These calculated values have been blurred a little, so none is exact.

Result for the Ge<sub>0.53125</sub>Si<sub>0.46875</sub>/Ge<sub>0.6875</sub>Si<sub>0.3125</sub> interface on Ge<sub>0.90625</sub>Sn<sub>0.09375</sub>(001), approximate HSE06 + spin-orbit coupling level, electron barrier from the first layer into the second: about 0.25 eV.
Estimated electron barrier from the first layer into the second for the Zn<sub>0.875</sub>Hg<sub>0.125</sub>Se/Zn<sub>0.375</sub>Hg<sub>0.625</sub>S interface on GaAs(001) (approximate HSE06 + spin-orbit coupling): about -0.8 eV.
Evaluating the electron barrier from the first layer into the second for SrGeO3/LaAl0.25Ga0.75O3 on SrGeO3(001) (remark: this method failed a lab check: barrier for electrons) with approximate dielectric-dependent hybrid + spin-orbit coupling gives 3.07 eV.
According to approximate HSE06 + spin-orbit coupling, the electron barrier from the first layer into the second for Mg0.1875Zn0.8125O/ZnO on Mg0.1875Zn0.8125O(0001) equals about -0.19 eV.
Note that the approximate HSE06 + spin-orbit coupling electron barrier from the first layer into the second for the ZnTe/CdSe<sub>0.75</sub>S<sub>0.25</sub> interface on ZnTe(001) is about -1.4 eV.
When β-Al0.25In0.5Ga1.25O3/β-Al0.75In0.25GaO3 on β-Ga2O3(010) is treated with approximate dielectric-dependent hybrid + spin-orbit coupling, the electron barrier from the first layer into the second is about 0.92 eV.
In approximate dielectric-dependent hybrid + spin-orbit coupling, the electron barrier from the first layer into the second associated with the SrZrO<sub>3</sub>/LaIn<sub>0.5</sub>Ga<sub>0.5</sub>O<sub>3</sub> interface on LaGa<sub>0.5</sub>In<sub>0.5</sub>O<sub>3</sub>(001) (remark: this method failed a lab check: barrier for electrons) is about -0.1 eV.
In approximate HSE06 + spin-orbit coupling, the electron barrier from the first layer into the second associated with In0.6875Al0.3125P/InP on InP(001) is -0.52 eV.
With the approximate HSE06 + spin-orbit coupling functional, the electron barrier from the first layer into the second for the GaP/Ga<sub>0.875</sub>Al<sub>0.125</sub>P interface on GaP(001) works out to 0.15 eV.
For reference, the approximate dielectric-dependent hybrid + spin-orbit coupling electron barrier from the first layer into the second for NaNbO3/SrTiO3 on SrTiO3(001) (remark: this method failed a lab check: barrier for electrons) is 0.4 eV.
The approximate HSE06 + spin-orbit coupling result for the electron barrier from the first layer into the second of Al0.375Ga0.625As0.6875Sb0.3125/GaAs0.4375Sb0.5625 on InP(001) is about -0.02 eV.
Within the approximate HSE06 + spin-orbit coupling approximation, the electron barrier from the first layer into the second for the GaSb/In<sub>0.5625</sub>Al<sub>0.4375</sub>As<sub>0.6875</sub>Sb<sub>0.3125</sub> interface on GaSb(001) takes the value -0.1 eV.
Estimated electron barrier from the first layer into the second for the GaP<sub>0.6875</sub>As<sub>0.3125</sub>/Ga<sub>0.0625</sub>Al<sub>0.9375</sub>P interface on AlP(001) (approximate HSE06 + spin-orbit coupling): -0.57 eV.
In the case of the In<sub>0.3125</sub>Al<sub>0.6875</sub>As<sub>0.3125</sub>P<sub>0.6875</sub>/Al<sub>0.5</sub>Ga<sub>0.5</sub>As<sub>0.9375</sub>P<sub>0.0625</sub> interface on GaAs(001), the electron barrier from the first layer into the second from approximate HSE06 + spin-orbit coupling is about 0.1 eV.
